Machine-learning estimates:

[ML-DFT-r2SCAN] amorphous TeLuOx (Te:Lu = 73:27) (remark: a learned potential made the glass): zero-frequency dielectric constant = 16.3
[ML-DFT-r2SCAN] C₂SbTi₄Zn (space group P6̄m2): B0 = 140 GPa
[ML-DFT-r2SCAN] Cu₂GdO₂ScSe₂ (space group P4mm): average electron effective mass = 1.40 m_0
[ML-r2SCAN+rVV10] CoH₁₄N₆O₁₆S₄ (space group P1̄): formation energy = -0.92 eV/atom
[ML-HSE06 + SOC] Si/Si₀.₁₅₆₂₅Ge₀.₈₄₃₇₅ heterojunction, pseudomorphic on AlAs(001) (remark: this method failed a lab check): valence band step from Si₀.₁₅₆₂₅Ge₀.₈₄₃₇₅ to Si = -0.48 eV
[ML-r2SCAN+rVV10, quasi-harmonic to first order] AuI₇Pb₂ (space group P1̄): r²SCAN orientation-averaged coefficient of linear thermal expansion at 300 K = 28.0 ppm/K
[ML-r2SCANh] K2Cd3Te4 (space group P-1): electronic dielectric constant = 5.58
[ML-DFT-r2SCAN] amorphous GeTaOx (Ge:Ta = 93:7) (remark: a learned potential made the glass): estimated energy gap including band tails = 3.86 eV
[ML-r2SCAN+rVV10] ZrTe₂ contact to 1L-Bi₂Te₃: work of separation without relaxation = 0.25 J/m2
[ML-DFT-r2SCAN] Rh6IrGa (space group P4/mmm), (110) surface: surface formation energy = 2.35 J/m2
[ML-RPBE] gamma-MoTe₂(010): RPBE-calculated hydrogen adsorption energy ΔE_H* = 0.47 eV
[ML-DFT-r2SCAN] a-HfO₂–Al₃Pt interface, with 7 O/nm² at the interface (remark: a learned potential made the glass): ideal work of separation with unrelaxed surfaces = 3.38 J/m2
[ML-r2SCAN+rVV10] amorphous MgHfOx (Mg:Hf = 67:33) (remark: a learned potential made the glass): formation energy = -3.24 eV/atom
[ML-DFT-r2SCAN] DyLa2IrGe (space group P4/nmm): B0 = 65 GPa
[ML-DFT-PBEsol] C₅Hf₂Nb₄Ti(001) (space group C2/m): WF = 3.34 eV
[ML-r2SCAN with HSE06 band edges] Bi₄Gd₂O₉ (space group I4/m), Sn replacing Gd (Sn_Gd) (remark: further charges may be stable): E(+1/0) - E_VBM = 2.02 eV
[ML-r2SCAN+D4] Ag2MnS3 (space group I41/amd): formation energy = -0.35 eV/atom
[ML-r2SCAN+rVV10 with HSE06 band edges] ErMg(100) (Pm3̄m)/ZnSe(110) (F4̄3m) (remark: this method failed a lab check; 4f levels left out): Ec − EF at the interface = 0.56 eV
[ML-r2SCAN+rVV10] amorphous Ga–Ge–Se–S (13 at.% Ga, 35 at.% Ge, 7 at.% Se and 45 at.% S) (remark: a learned potential made the glass): formation energy = -0.31 eV/atom
[ML-DFT-r2SCAN] B₆Ba₂FLi₃O₁₂ (space group P6₃/m): average electron effective mass = 0.65 m_0
[ML-r2SCAN+rVV10] AgMg(110) on SnO2(110) (rutile structure) (remark: this method failed a lab check): interface separation energy = 1.92 J/m2
[ML-DFT-r2SCAN] Ag₆AlTi₂(101) (space group P4₂/mnm): WF = 4.23 eV
[ML-DFT-r2SCAN] Y2Cr3O12 (space group P-1): estimated bandgap = 2.56 eV
[ML-DFT-r2SCAN] GeNi₃Zr₂ (space group P6₃/mmc): ωp = 2.82 eV
[ML-DFT-r2SCAN] Cu₄Pd₄Y₃ (space group R3m): estimated bandgap = 0.00 eV
[ML-DFT-r2SCAN] crystalline Hf3MoN4 on amorphous ZrO2 with 2 O/nm² between them (remark: a learned potential made the glass): ideal work of separation with unrelaxed surfaces = 4.79 J/m2
[an ML model of a dielectric-dependent hybrid + SOC] NaNb₀.₇₅Sb₀.₂₅O₃/K₀.₅Ag₀.₅NbO₃ heterojunction, pseudomorphic on Ba₀.₅Pb₀.₅TiO₃(001) (remark: this method failed a lab check): valence band step from K₀.₅Ag₀.₅NbO₃ to NaNb₀.₇₅Sb₀.₂₅O₃ = -0.54 eV
[ML-DFT-r2SCAN] BaGa12O19 (space group P-1): average electron effective mass = 0.30 m_0
[ML-DFT-HSE06] Ga₂Te₄Zn (space group I4̄), antisite Te on the Zn sublattice (Te_Zn) (remark: further charges may be stable): E(+1/0) - E_VBM = 0.48 eV
[ML-r2SCAN+rVV10] amorphous TiTaOx (Ti:Ta = 52:48) (remark: a learned potential made the glass): modulus of elasticity in tension = 102 GPa
[ML-DFT-r2SCAN] ZnO(0001̄)–Sm interface: interfacial energy = -7.10 J/m2
[ML-r2SCAN+rVV10] RbTe3 (space group Im-3m): estimated bandgap = 0.00 eV